Estimates, from a fitted model

For each compound: ML-estimated enthalpy of formation [eV atom⁻¹]; ML-estimated Debye characteristic temperature [K]; ML-estimated bulk modulus K [gigapascals]
Rb6Hf3BiF21: -3.45 230 32.1
Cu1.8Fe0.2HfSn: -0.31 259 125
IrSeCl2 (No. 12): -0.56 182 37.0
Zr3SnF8: -3.35 291 53
HgGa2O4: -1.72 327 160
PIr: -0.60 344 238
In3Sc5 (No. 193): -0.53 281 72
BeSeO4: -1.54 399 33.9
Rb2OCs2F2 (No. 164): -2.16 153 20.8
CuFeAl2: -0.26 481 135
IrLi4C4: -0.10 368 51
Sc6Te3MoO18: -2.74 416 95
LuTm15O24: -3.93 390 151
Ga4Ba3O9: -2.64 315 79
FeSb: -0.08 315 84
Ni2AsHO5: -1.37 451 94